## β-Al₀.₅Ga₁.₅O₃–β-Al₁.₂₅In₀.₅Ga₀.₂₅O₃ heterointerface on a (001) β-Ga₂O₃ substrate
an ML model of a dielectric-dependent hybrid + SOC results
remark: this method failed a lab check
hole barrier from the first layer into the second: 0.12 eV

## BaSn₀.₅Ti₀.₅O₃–LaGa₀.₂₅Sc₀.₇₅O₃ heterointerface on a (001) Ba₀.₅Ca₀.₅ZrO₃ substrate
an ML model of a dielectric-dependent hybrid + SOC results
remark: this method failed a lab check
hole barrier from the first layer into the second: -0.12 eV

## PbGeO₃–CaSn₀.₂₅Ti₀.₇₅O₃ heterointerface on a (001) LaAlO₃ substrate
an ML model of a dielectric-dependent hybrid + SOC results
remark: this method failed a lab check
hole barrier from the first layer into the second: 1.09 eV

## PbSnO₃–BiInO₃ heterointerface on a (001) PrScO₃ substrate
an ML model of a dielectric-dependent hybrid + SOC results
remark: this method failed a lab check
hole barrier from the first layer into the second: -0.24 eV

## PbTiO3/LaSc0.75Y0.25O3 on KNbO3(001)
an ML model of a dielectric-dependent hybrid + SOC results
remark: this method failed a lab check
hole barrier from the first layer into the second: 1.05 eV

## Sr₀.₅Pb₀.₅TiO₃–KTa₀.₅Sb₀.₅O₃ heterointerface on a (001) SrTiO₃ substrate
an ML model of a dielectric-dependent hybrid + SOC results
remark: this method failed a lab check
hole barrier from the first layer into the second: 1.71 eV

## β-Ga₂O₃–β-Al₁.₅In₀.₅O₃ heterointerface on a (2̄01) β-Al₀.₂₅In₀.₂₅Ga₁.₅O₃ substrate
an ML model of a dielectric-dependent hybrid + SOC results
remark: this method failed a lab check
hole barrier from the first layer into the second: 0.12 eV

## LaGaO₃–LaAlO₃ heterointerface on a (001) NaSbO₃ substrate
an ML model of a dielectric-dependent hybrid + SOC results
remark: this method failed a lab check
hole barrier from the first layer into the second: -0.03 eV

## β-Al0.5In0.5GaO3/β-Al0.75Ga1.25O3 on β-Al0.5In0.5GaO3(001)
an ML model of a dielectric-dependent hybrid + SOC results
remark: this method failed a lab check
hole barrier from the first layer into the second: 0.19 eV

## Ca₀.₅Pb₀.₅Zr₀.₂₅Hf₀.₇₅O₃–SrZrO₃ heterointerface on a (001) SrTiO₃ substrate
an ML model of a dielectric-dependent hybrid + SOC results
remark: this method failed a lab check
hole barrier from the first layer into the second: 1.60 eV

## SrZr0.25Ti0.75O3/KTaO3 on K0.5Na0.5NbO3(001)
an ML model of a dielectric-dependent hybrid + SOC results
remark: this method failed a lab check
hole barrier from the first layer into the second: 0.21 eV

## Ba₀.₅Sr₀.₅TiO₃–SrSnO₃ heterointerface on a (001) GdScO₃ substrate
an ML model of a dielectric-dependent hybrid + SOC results
remark: this method failed a lab check
hole barrier from the first layer into the second: 1.06 eV

## β-Al₁.₅In₀.₅O₃–β-Al₀.₂₅In₀.₂₅Ga₁.₅O₃ heterointerface on a (001) β-Ga₂O₃ substrate
an ML model of a dielectric-dependent hybrid + SOC results
remark: this method failed a lab check
hole barrier from the first layer into the second: -0.29 eV

## LaAl₀.₇₅Sc₀.₂₅O₃–YScO₃ heterointerface on a (001) NdGaO₃ substrate
an ML model of a dielectric-dependent hybrid + SOC results
remark: this method failed a lab check
hole barrier from the first layer into the second: -0.04 eV

## β-Ga₂O₃–β-Al₀.₂₅In₀.₅Ga₁.₂₅O₃ heterointerface on a (2̄01) β-Ga₂O₃ substrate
an ML model of a dielectric-dependent hybrid + SOC results
remark: this method failed a lab check
hole barrier from the first layer into the second: -0.38 eV

## BaZrO3/SrTiO3 on KTaO3(001)
an ML model of a dielectric-dependent hybrid + SOC results
remark: this method failed a lab check
hole barrier from the first layer into the second: -0.61 eV